{"compound": "P6_3mc aluminum nitride (0001)A on top of P6_3/mmc indium monoselenide (0001)", "method": "ML-r2SCAN+rVV10", "shortest nearest-neighbor distance across the interface [Å]": 2.1}
{"compound": "F-43m SiC(110) on Fm-3m NbN(100)", "method": "ML-r2SCAN+rVV10", "shortest nearest-neighbor distance across the interface [Å]": 1.9}
{"compound": "Pm-3m cesium lead bromide (110) on top of I-42d silver aluminum telluride (103), lattice match 2", "method": "ML-r2SCAN+rVV10", "shortest nearest-neighbor distance across the interface [Å]": 2.3}
{"compound": "P6_3/mmc MgMoN2(10-12) on top of P6_3/mmc Ti2GaC(0001)", "method": "ML-r2SCAN+rVV10", "shortest nearest-neighbor distance across the interface [Å]": 2.1}
{"compound": "Pm-3m Pd3Sn(110) on top of F-43m boron nitride (110)", "method": "ML-r2SCAN+rVV10", "shortest nearest-neighbor distance across the interface [Å]": 2.2}
{"compound": "Fm-3m SrF2(111) on Pm-3m CsPbBr3(100)", "method": "ML-r2SCAN+rVV10", "shortest nearest-neighbor distance across the interface [Å]": 2.7}
{"compound": "I-4 trinickel phosphide (100) on top of Fm-3m calcium fluoride (110)", "method": "ML-r2SCAN+rVV10", "shortest nearest-neighbor distance across the interface [Å]": 2.0}
{"compound": "Im-3m lithium(110) on top of P2_1/c Co2Al9(001)", "method": "ML-r2SCAN+rVV10", "shortest nearest-neighbor distance across the interface [Å]": 2.5}
{"compound": "P-3m1 La2O2S(01-11) on R-3m Bi2Se3(0001)", "method": "ML-r2SCAN+rVV10", "shortest nearest-neighbor distance across the interface [Å]": 3.1}
{"compound": "P-3m1 MgO2H2(0001) on top of P4/nmm Ba2OTe(001)", "method": "ML-r2SCAN+rVV10", "shortest nearest-neighbor distance across the interface [Å]": 2.4}
{"compound": "P6/mmm NbAu2(10-11) on top of F-43m gallium phosphide (100)", "method": "ML-r2SCAN+rVV10", "shortest nearest-neighbor distance across the interface [Å]": 2.4}
{"compound": "P2_13 PtAl(111) on top of R-3m Bi2Te2Se(0001)", "method": "ML-r2SCAN+rVV10", "shortest nearest-neighbor distance across the interface [Å]": 2.6}